Properties predicted by machine learning for materials that may not exist (not first-principles results)

Task: estimate the ML-r2SCAN meta-GGA result for Ga5PdPt4 (P4/mmm).
Answer: formation energy with spin-orbit coupling -0.55 eV/atom

Task: estimate the ML-r2SCAN meta-GGA result for La3O4Si4 (Immm, no. 71).
Answer: reflectance (650 nm) 33.5 %

Task: estimate the ML-r2SCAN meta-GGA result for Ca6C5 (C2/m).
Answer: hydrostatic bulk modulus 38 GPa

Q: What does ML-r2SCAN meta-GGA give for MgScB (P-62m, no. 189)?
A: The states at the Fermi level is 0.303 per eV per atom.

Task: estimate the ML-r2SCAN meta-GGA result for La3PdZn3 (Imm2).
Answer: reflectance (650 nm) 65.8 %

Task: estimate the ML-r2SCAN+rVV10 with HSE06 band edges result for interstitial H in Se (P3121) (in the growth that favours it most) (remark: further charges may be stable).
Answer: formation energy with Fermi level at valence band top (charge +1) 0.98 eV

Q: What does ML-r2SCAN meta-GGA give for V3ThSi (Fmmm, no. 69)?
A: The plasmonic quality −ε1/ε2 at 633 nm is 0.05.

Q: What does ML-r2SCAN+SOC give for Li4AgI5 (Cm)?
A: The valence spin splitting coefficient α is 0.1121 eV Å.

Q: What does ML-r2SCAN meta-GGA give for PdCd2O4 (Imma, no. 74)?
A: The r2SCAN gap without the coupling is 0.56 eV.

Task: estimate the ML-r2SCAN meta-GGA result for Sr2Nd5Te12 (C2/m, no. 12).
Answer: Young's modulus 45.6 GPa

Task: estimate the ML-r2SCAN+rVV10 result for Rb2TeBr4 (I4/mmm).
Answer: hole mass (in the ab plane) 3.7 m_e

Q: What does ML-r2SCAN meta-GGA give for Pt2Ag5Re2ZnAl (P-1, no. 2)?
A: The formation energy with spin-orbit coupling is -0.05 eV/atom.